Surrogate-model predictions

estimated hybrid DFT (HSE06) gives the Ge–vacancy pair in elemental silicon a binding energy of the complex for neutral defects (energy released on pairing) of 0.43 eV.